# Learned estimates of DFT results (not calculations)

- NbO(AsO4) (P4/n, #85): ML-r²SCAN (remark: without LO-TO splitting) highest-frequency Γ mode without LO–TO splitting 989 cm-1
- body-centered tetragonal indium, Sr at infinite dilution: ML-r²SCAN solution energy E_sol (elemental solute reference) -1.43 eV